Neural-network predictions for materials that may not exist.

We ran ML-r2SCAN on As3HfO16Sc3Si (P-4m2) and found that its formation energy from the elements is -2.68 eV/atom. When the (001) surface of Cu2Ti6O13 (C2/m) is calculated with ML-r2SCAN+rVV10, the E_vac − E_VBM is 5.95 eV.